Estimates, from a fitted model

# ML-estimated band gap energy [eV]; ML-estimated hardness [HV]; ML-estimated highest phonon frequency [cm⁻¹]; ML-estimated energy of formation [eV/atom]
KAg5O3 | 1.62 170 537 -0.43
orthorhombic Sc2Te2.9O0.1 (Fddd, No. 70) | 0.55 260 272 -1.46
CaTaPO2 | 1.28 900 681 -2.50
Zn2AsI2 | 2.38 160 235 -0.56
Ag1.89Na0.11ZnGeS4 | 2.53 250 403 -0.51
Lu0.43Nd0.57VO4 | 3.56 645 900 -3.14
hexagonal Nd3W(BrO2)3 (P63/m, No. 176) | 3.35 450 733 -2.97
CdGeN2 | 2.24 1100 809 -0.13
In0.95Ce0.05P3O9 | 5.71 606 1291 -2.38
Cs4BrN (Pm-3m) | 1.36 73 280 -0.78
Bi2Se0.75S2.25 | 0.91 120 267 -0.31
Na0.75K0.25Ag2PS4 | 2.88 170 543 -0.56
HfS1.13Se0.87 | 1.60 230 310 -1.65
Nb5BrO7 | 0.64 1200 705 -2.44
Sm5FO7 | 5.24 758 589 -3.85
NaSbTe1.97S0.03 | 0.53 69 185 -0.49
Br13Cd3Cs5Pt | 2.47 80 221 -1.45
CsP3S2O12 (P-3m1) | 6.27 420 1306 -2.01
KTaPAuO6 | 3.22 546 1196 -2.30
Cu2FeO2Se2Sr2 | 1.59 330 470 -1.62
Zn0.94Cd0.06Te | 2.22 120 189 -0.59
ZnSe4Mn3In2S3 | 2.07 220 323 -0.83
NbTeH6C2Cl5 | 2.00 140 2905 -0.61
LiNi3AgS4O12 | 3.09 450 1079 -1.35
Cs2ScAgI6 | 2.67 100 195 -1.40
SrZnSiS4 | 4.14 310 560 -1.41
Ru(GeAs)3 | 0.90 707 303 -0.25
Ag1.84Cu1.16PSe4 | 1.50 180 396 -0.19
Cd0.7Mn0.3Te | 1.92 90 179 -0.50
orthorhombic CsBr3 (Pnma, No. 62) | 2.58 36 235 -1.12
Ag2As2PdO7 | 2.20 290 866 -1.03
AlZnInSe4 | 2.53 260 360 -0.87